YSe/β-Ga$_{2}$O$_{3}$ (001) metal-semiconductor junction | ML-r2SCAN meta-GGA | interface energy -2.96 J/m²
PtTe$_{2}$/ZnS (110) metal-semiconductor junction | ML-r2SCAN meta-GGA | interface energy 0.77 J/m²
TaIr$_{3}$/Ga$_{2}$AsSb (110) metal-semiconductor junction | ML-r2SCAN meta-GGA | interface energy 1.15 J/m²
Ta$_{2}$B/diamond (110) metal-semiconductor junction | ML-r2SCAN meta-GGA | interface energy 4.01 J/m²